ML-r2SCAN meta-GGA gives rhombohedral Ti₂CAs (space group R3m, #160) a bulk elastic modulus of 177 GPa.

ML-r2SCAN meta-GGA predicts that Y7B8Pt21Rh3Au (space group P21) has a bulk elastic modulus of 198 GPa.

ML-r2SCAN meta-GGA predicts that Pd3Au5 (space group R-3m) has a bulk elastic modulus of 168 GPa.

ML-r2SCAN meta-GGA gives orthorhombic MgGa₃Co₆Sb₂ (space group Immm, #71) a bulk elastic modulus of 132 GPa.

ML-r2SCAN meta-GGA gives Ag5CuBi2 (space group P-4m2) a bulk elastic modulus of 80 GPa.

ML-r2SCAN meta-GGA predicts that tetragonal ZrRh₂Ag (space group P4/mmm, #123) has a bulk elastic modulus of 187 GPa.

ML-r²SCAN+rVV10 gives monoclinic ZrAsS (space group C2/m, #12) a bulk elastic modulus of 104 GPa.

ML-r2SCAN meta-GGA gives trigonal PuSc₅Ti₁₀N₁₀ (space group P3m1, #156) a bulk elastic modulus of 177 GPa.

ML-r²SCAN+rVV10 gives tetragonal Cs₂SnGe₃S₁₂ (space group P4̄, #81) a bulk elastic modulus of 17.1 GPa.

ML-r²SCAN+rVV10 gives monoclinic Sc₉GaSi₂Te₃ (space group C2/m, #12) a bulk elastic modulus of 76 GPa.

ML-r²SCAN+rVV10 predicts that orthorhombic NaCuAl₂S₄ (space group Pmn2₁, #31) has a bulk elastic modulus of 65 GPa.

ML-r²SCAN+rVV10 gives Zn4Ga2Se6ClBr (space group P1) a bulk elastic modulus of 37.9 GPa.